Surrogate-model predictions

We ran ML-predicted HSE on a C–Be defect pair (C_{Ge}–Be_{i}) in germanium-I and found that its binding energy (positive if they attract) (C_Ge(0) + Be_i(0) → C_Ge–Be_i(0)) is 0.95 eV.
We ran ML-predicted HSE on a Ta–Ti defect pair (Ta_{Al}–Ti_{Al}) in corundum (aluminum(III) oxide) (remark: shallow levels aren't counted) and found that its transition level above valence band (0/-1) is 6.44 eV.
We ran surrogate HSE on N on O's site next to S on O's site in bixbyite In2O3 (space group Ia-3) and found that its binding energy (positive if they attract) (N_O(-1) + S_O(0) → N_O–S_O(-1)) is 0.15 eV.
When an O–Sn defect pair (O_{C}–Sn_{Si}) in 3C-carborundum (space group F-43m, #216) is calculated with estimated HSE (remark: shallow levels aren't counted), the transition level above valence band (+1/0) is 1.85 eV.
When Be at an interstitial site next to vanadium at an interstitial site in rutile germanium(IV) oxide is calculated with estimated HSE (remark: shallow levels aren't counted), the transition level below conduction band (+3/+2) is 1.13 eV.
When a Co–Li defect pair (Co_{i}–Li_{i}) in periclase (magnesium monoxide) is calculated with ML-predicted HSE, the binding energy (positive if they attract) (Co_i(+3) + Li_i(+1) → Co_i–Li_i(+4)) is -1.04 eV.
When diffusion of interstitial C in zinc-blende ZnSe (charge state 0) is calculated with ML-predicted r²SCAN, the migration barrier is 0.91 eV.
When C on O's site next to Mo on Ga's site in β-Ga2O3 (space group C2/m) is calculated with ML-predicted HSE (remark: shallow levels aren't counted), the transition level above valence band (+5/+4) is 1.59 eV.
When a Li–O defect pair (Li_{i}–O_{i}) in monoclinic hafnium(IV) oxide is calculated with estimated HSE (remark: shallow levels aren't counted), the transition level above valence band (+1/-1) is 2.12 eV.
We ran ML-predicted HSE on vacancy-mediated Nb diffusion on the Cd sublattice in zinc-blende cadmium(II) telluride (charge state -2) and found that its migration barrier is 1.44 eV.
When diffusion of interstitial vanadium in rhombohedral lanthanum aluminium oxide (charge state 0) is calculated with ML-estimated HSE, the migration barrier is 1.8 eV.
When a Sb–C defect pair (Sb_{B}–C_{i}) in cubic boron monoarsenide (space group F-43m, #216) is calculated with ML-estimated HSE, the binding energy (positive if they attract) (Sb_B(+1) + C_i(0) → Sb_B–C_i(+1)) is 0.45 eV.
When an Ag–Na defect pair (Ag_{Ti}–Na_{Sr}) in antiferrodistortive strontium titanium trioxide is calculated with ML-predicted HSE, the binding energy (positive if they attract) (Fermi level at mid-gap) is -0.21 eV.
We ran ML-predicted HSE on Se on a lattice site next to vanadium at an interstitial site in diamond cubic elemental silicon (space group Fd-3m, #227) and found that its binding energy (positive if they attract) (Se_Si(0) + vanadium_i(0) → Se_Si–vanadium_i(0)) is 1.23 eV.
When a Mg–Sn defect pair (Mg_{Zn}–Sn_{Zn}) in zinc-blende ZnS (space group F-43m, #216) is calculated with estimated HSE, the binding energy (positive if they attract) (between neutral defects) is 0.16 eV.
We ran ML-HSE on F on O's site next to Zr on Zn's site in wurtzite ZnO (space group P63mc) and found that its binding energy (positive if they attract) (F_O(+1) + Zr_Zn(+2) + 2 e⁻ → F_O–Zr_Zn(+1)) is -0.73 eV.
When diffusion of interstitial Bi in monoclinic zirconium(IV) oxide (charge state +5) is calculated with ML-estimated r²SCAN, the migration barrier is 2.3 eV.
We ran ML-predicted r²SCAN on diffusion of interstitial I in rutile titanium(IV) oxide (charge state +1) and found that its migration barrier is 1.2 eV.
We ran ML-estimated r²SCAN on diffusion of interstitial Cu in wurtzite beryllium monoxide (charge state +2) and found that its migration barrier is 0.93 eV.
We ran ML-estimated r²SCAN on Cu migration by the vacancy mechanism in Ru (space group P63/mmc) (hcp, on Ru's site, paired with a vacancy of Ru) and found that its migration barrier is 2.07 eV.
We ran surrogate HSE on C on N's site next to Cl on N's site in h-BN (space group P63/mmc) and found that its binding energy (positive if they attract) (C_N(-1) + Cl_N(+1) → C_N–Cl_N(0)) is 1.46 eV.
We ran ML-estimated HSE on a Be–S defect pair (Be_{La}–S_{O}) in hexagonal lanthanum sesquioxide (remark: shallow levels aren't counted) and found that its transition level above valence band (+1/-1) is 2.34 eV.
We ran ML-estimated HSE on an In–Ti defect pair (In_{Zr}–Ti_{Hf}) in hafnium zirconate (space group Pc, #7) (modeled as an ordered alloy) (remark: shallow levels aren't counted) and found that its transition level above valence band (-2/-3) is 5.24 eV.
When a S–Fe defect pair (S_{O}–Fe_{i}) in alpha-quartz silicon(IV) oxide (space group P3221, #154) is calculated with ML-HSE, the binding energy (positive if they attract) (S_O(0) + Fe_i(0) → S_O–Fe_i(0)) is 0.33 eV.